Learned estimates of DFT results for materials that may not exist (not calculations).

With ML-r2SCAN, we obtain for Ca2Ge(PO4)2 (space group C2/m) a Fröhlich coupling constant α for electrons of 6.3.